Estimates from a network trained on simulations for materials that may not exist:

Formula, Symmetry, Method, Predicted energy gap [eV]
monoclinic Rb2Mg3H8, "C2/m, monoclinic", ML-HSE06, 4.26
trigonal TlAlSe2, "P-3m1, trigonal", ML-HSE06+D3, 1.43
rhombohedral Rb2Hg(RuO3)2, "R-3m, rhombohedral", ML-HSE06, 2.07
monoclinic RbAgAl2Cl8, "C2/m, monoclinic", ML-HSE06, 5.26